Approximate values from a learned model:

Compound	Space group	Method	E_f [eV/atom]
Ca3Pd3Al8	Immm	ML-r2SCAN meta-GGA	-0.58